# Approximate values from a learned model for possibly hypothetical materials (not simulated directly)

We ran ML-r2SCAN+rVV10 on the (001) surface plane of MnGa8Pb3Se8S8 (Pnma, no. 62) and found that its ionization potential is 5.48 eV. We ran ML-r2SCAN+U on the (1-11) surface plane of ordered In0.5Al1.5O3 (P-1, no. 2) and found that its ionization potential is 7.12 eV. When the (001) surface plane of Ag2HgSnS4 (I-42m, no. 121) is calculated with ML-r²SCAN, the ionization potential is 5.46 eV. We ran ML-r²SCAN on the (211) surface plane of pyrochlore Lu2Mn2O7 and found that its ionization potential is 5.20 eV.